Machine-learning estimates (not calculations)

Within ML-r2SCAN, Ag3TaF12 (P-1) is found to have a vibrational Helmholtz energy A_vib at 298 K of 1 meV per atom.